Output of a DFT surrogate (not simulated directly)

With ML-r2SCAN meta-GGA, we obtain for Mg$_{11}$Mn$_{22}$Tl$_{3}$Se$_{12}$S$_{24}$ in P3 (temperature: 300) an average LTC at 300 K excluding isotope scattering, from r2SCAN Boltzmann transport calculations of 1.21 W m-1 K-1. Calculations on TiNbMn$_{4}$ in R3m with ML-DFT (PBEsol) yield a bulk elastic modulus of 238 GPa.